# Machine-learning estimates for possibly hypothetical materials (not first-principles results)

With ML-r2SCAN meta-GGA, we obtain for ZrMo2 on AlSb(001) an interface energy of 0.49 J/m².